Estimated by a model fitted to DFT

Crystal & Symmetry & Case & Functional & Result \\
\hline
SiC & F-43m & Y_Si bound to a nearest-neighbour Si vacancy with charge -2, 3C & surrogate r2SCAN & hopping barrier for long-range diffusion 4.03 eV \\
bulk 2H-WS2 & - & Hf_int^+4 & ML-predicted HSE06 & migration barrier 1.57 eV \\
zinc-blende GaSb & - & interstitially diffusing Sn in charge state -2 & ML-HSE06 & rate-limiting migration barrier 0.99 eV \\
Hf0.5Zr0.5O2 in hafnia's polar orthorhombic form, with Hf and Zr in alternate (001) planes & - & -1 state of N_i & ML-HSE06 & migration barrier 1.03 eV \\
bixbyite Sc2O3 & - & Br on interstitial sites in the +1 charge state & surrogate HSE06 & energy barrier for diffusion (excluding formation) 1.62 eV \\
BAs & - & +2 state of vacancy-mediated Be_B (V_B partner), zinc-blende & ML-HSE06 & migration barrier 3.2 eV \\
Al2O3 & - & Te on interstitial sites in charge state +6, corundum & estimated r2SCAN & energy barrier for diffusion (excluding formation) 4.8 eV \\
HfO2 & Pca21 & +2 state of the Cr interstitial, polar orthorhombic & ML-estimated HSE06 & diffusion barrier 2.9 eV \\